Rough figures, taken from calculations and perturbed at random.

The approximate DFT-r2SCAN functional places the work of separation W_sep without relaxation for largely disordered NiTa on amorphous ZrO2 with 7 O/nm² between them (remark: a learned potential made the glass) at 2.86 J m⁻².
For reference, the approximate DFT-r2SCAN work of separation W_sep without relaxation for a-Al2O3 with a crystalline Ir metal gate, with 2 interfacial O atoms per nm² (remark: a learned potential made the glass) is about 1.61 J m⁻².
Our approximate DFT-r2SCAN estimate of the work of separation W_sep without relaxation for a-Al2O3 with a crystalline HfYC2 metal gate (remark: a learned potential made the glass) is 4.05 J m⁻².
Here the work of separation W_sep without relaxation for a-HfO2 with a crystalline VWN2 metal gate, with 2 interfacial O atoms per nm² (remark: a learned potential made the glass) is given by approximate DFT-r2SCAN as 2.8 J m⁻².
If approximate DFT-r2SCAN is used for a-SiO2 with a Ni3Mo metal gate (remark: a learned potential made the glass), the resulting work of separation W_sep without relaxation is 0.91 J m⁻².
Approximate DFT-r2SCAN puts the work of separation W_sep without relaxation for Co3Mn on amorphous ZrO2 (remark: a learned potential made the glass) at about 1.97 J m⁻².
For Ti3Ba on amorphous HfO2 (remark: a learned potential made the glass), the work of separation W_sep without relaxation at the approximate DFT-r2SCAN level of theory is about 2.5 J m⁻².
